Estimates from a network trained on simulations for possibly hypothetical materials (not calculations).

At the ML-hybrid DFT (HSE06) level, amorphous La0.56Si0.44O0.93N0.52 (remark: a learned potential made the glass) shows a predicted Eg including tail states of 3.94 eV.

According to ML-DFT (r2SCAN), the aluminum–gold anti-site defect pair in Au3Cr2Al18 (Fd-3m) (charge: 0) has a defect formation energy E_form of a closely spaced antisite pair of 1.05 eV.

At the ML-r2SCAN, from the Fermi surface level, Sn4Ge4Se3S3 (I4mm) shows a mean plasma frequency of 1.81 eV.

At the ML-DFT (r2SCAN) level, Na9Ho2V5S6O14 (P21) (remark: 4f levels left out) shows a predicted bandgap of 2.02 eV.

At the ML-HSE06+SOC level, the In0.8125Al0.1875P/In0.375Al0.625As heterojunction on a (001) InP substrate (remark: this method failed a lab check) shows a conduction-band offset (In0.375Al0.625As minus In0.8125Al0.1875P) of 0.16 eV.

According to ML-DFT (r2SCAN), a (30-32) slab of LuPdIn (P-62m) has a surface energy of 1.24 J/m2.

At the ML-r2SCAN+rVV10 with HSE06 band edges level, PtO2(110) contacted by CuTe(001) (remark: this method failed a lab check) shows an n-SBH of 0.87 eV.

According to ML-DFT (r2SCAN), the (301) surface of GdRu4V4Sb2 (I-42m) has a surface energy of 1.86 J/m2.